Surrogate-model predictions

| formula | space group | case | theory | remark | result |
|---|---|---|---|---|---|
| Hf0.5Zr0.5O2 in hafnia's polar orthorhombic form, with Hf and Zr in alternate (001) planes | - | interstitial Fe atom and an empty Zr lattice site on neighbouring sites | estimated HSE06 | shallow levels aren't counted | -1/-2 level, VBM-referenced 2.97 eV |
| monoclinic ZrO2 | P21/c | nearest-neighbor pair of an extra, interstitial Zr atom and a Ga_Zr substitution | surrogate HSE06 | - | charge-neutral pair binding energy 5.14 eV |